Machine-learning estimates, not calculations

ML-HSE06 run on wurtzite GaN, Mg_Ga-V_Ga complex (remark: shallow levels aren't counted) finished: location of ε(0/-1) above the valence band edge = 1.25 eV
estimated r2SCAN run on ZrSiO4, Pd on interstitial sites in the +2 charge state, zircon-type finished: hopping barrier for long-range diffusion = 0.87 eV
estimated HSE06 run on cubic BAs (F-43m), Ag atom occupying a B site next to substitutional Be on the B sublattice finished: stabilization energy of the pair in Ag_B(+1) + Be_B(-1) → Ag_B–Be_B(0) = 0.56 eV
ML-predicted HSE06 run on c-Si, complex of Ba replacing a Si atom and Te at a Si site finished: reaction energy gain for Ba_Si(-1) + Te_Si(+1) → Ba_Si–Te_Si(0) = 2.07 eV
ML-HSE06 run on α-quartz SiO2, nearest-neighbour configuration of one Fe atom in an interstitial position and the Cr_i defect finished: binding energy (positive if they attract) (Cr_i(+2) + Fe_i(+1) → Cr_i–Fe_i(+3)) = -1.65 eV
estimated HSE06 run on α-Al2O3, one C atom in place of a host Al atom directly beside one Na atom in place of a host Al atom finished: fixed-charge binding energy (q = +1) = 1.69 eV
estimated HSE06 run on 2H-WS2, complex of a Nb_W substitution and Ta on the W site (remark: shallow levels aren't counted) finished: -1/-2 ionization level above the VBM = 0.38 eV
ML-estimated HSE06 run on wurtzite ZnO, Li interstitial immediately neighbouring the Lu_Zn substitutional defect finished: binding energy evaluated at mid-gap = -0.47 eV
surrogate HSE06 run on monoclinic HfO2, Nb replacing a Hf atom next to P on the O site finished: binding energy of the neutral pair = 2.35 eV
ML-predicted r2SCAN run on GeO2 (P42/mnm), migration of interstitial platinum, rutile, charge +2 finished: rate-limiting migration barrier = 1.27 eV
estimated r2SCAN run on GaSb, Be on interstitial sites in the +2 charge state, zinc-blende finished: energy barrier for diffusion (excluding formation) = 0.53 eV
surrogate HSE06 run on CaF2 (Fm-3m), As on the F sublattice directly beside a single S atom replacing F finished: energy gain upon As_F(+2) + S_F(+1) → As_F–S_F(+3) = 3.07 eV